Estimates, from a fitted model

Columns: ML-estimated forbidden gap [eV]; ML-estimated modulus of compression [GPa]; ML-estimated melting point [kelvin]; ML-estimated formation energy [eV/atom]
NiGa2Te4 | 0.56 34 984 -0.40
Na2Ga2SiS6 | 3.6 29 1026 -1.11
EuLi₂SiSe₄ (I4̄2m, no. 121) | 2.4 39 1233 -1.41
YSiAsO2 | 2.1 78 1751 -2.54
K₃DyN₂ | 1.2 39 1072 -0.46
Ti₀.₇₉Hf₀.₂₁O₂ | 3.2 180 2007 -3.37
Hg5ZnSe | 0.70 33 499 -0.09
YYbS₃ | 2.0 76 1786 -2.30
Cd0.92Zn0.08Se | 1.8 54 1437 -0.73
NaCdGaO3 | 3.4 80 1453 -1.85
Co₃Rb₇Br₁₃ | 3.4 13 778 -1.55
Fe2WS4 | 0.70 76 1443 -0.64
Ge₀.₄₂TePb₀.₅₈ | 0.49 32 857 -0.29
MoN₂ | 1.5 330 1893 -0.25
Cr₂HgSe₃S | 0.9 79 1337 -0.64
CdGa₁.₈₈Al₀.₁₂O₄ | 3.6 180 1812 -2.07
ScPNb₂Se₅ | 0.57 79 1585 -1.17
Ni₀.₁Mg₀.₉O | 5.0 160 2558 -2.88
NaH₃C₂S₃ | 3.5 12 445 -0.21
La₀.₇₆In₀.₂₄N | 1.5 110 1894 -1.25
Y₀.₀₂La₀.₉₈ZnAsO | 1.5 79 1868 -2.02
BaTe₂H₂O₇.₉₂Cu₀.₀₈ | 3.1 55 1047 -1.56
MnP₅ | 0.35 110 1229 -0.30
TmBa₀.₁Cu₀.₉O₂ | 3.4 130 1852 -2.73
SnAg₂Zn₄Se₂S₅ | 1.9 60 1286 -0.67
Cu₂GeSe₂.₀₄S₀.₉₆ | 1.1 70 973 -0.32
Tl2GeTeSe2 | 1.0 21 738 -0.35
BiNaRb₂Cl₆ | 3.2 19 844 -1.73
Na₂Zn₀.₈₅Ba₀.₁₅C₂O₆ (R3̄m, no. 166) | 5.2 60 983 -1.90
Zn12Ge17(B4O29)2 | 4.9 120 1434 -2.09
FeZn₂KBr₂O₃ | 3.0 30 1073 -1.63
Ce3ZnInS7 | 2.2 61 1717 -1.87